Values estimated by a neural network for possibly hypothetical materials (not first-principles results):

With ML-r2SCAN meta-GGA, we obtain for Bi2SeO6 (Aea2) a highest longitudinal piezoelectric coefficient g of 52 mV m/N.

With ML-r2SCAN meta-GGA, we obtain for Ag2Ge4AsPO4 (Cm) a highest longitudinal piezoelectric coefficient g of 130 mV m/N.

Calculations on Cs3(NH3)4Cl3 (I-43d) with ML-r2SCAN meta-GGA yield a highest longitudinal piezoelectric coefficient g of 83 mV m/N.

Calculations on Dy6CdSi2S14 (P3) with ML-r2SCAN meta-GGA yield a highest longitudinal piezoelectric coefficient g of 172 mV m/N.